At the ML-r2SCAN level, the (21-31) surface of Y3MoO6 (R-3) shows a surface energy σ of 1.42 J/m2. According to ML-r2SCAN+rVV10 with HSE06 band edges, an Au(110) contact to single-layer ZrSe2 (remark: this method failed a lab check) has a Schottky barrier to the conduction band of 0.26 eV. According to ML-r2SCAN+rVV10 with HSE06 band edges, a NiSi2(111) contact to single-layer ZrNCl (remark: this method failed a lab check) has a Schottky barrier to the conduction band of 0.25 eV. According to ML-r2SCAN, a V_{P}× center in CsCuInP6O18 (No. 2) (P-rich chemical potentials) has an E_f of 11.01 eV.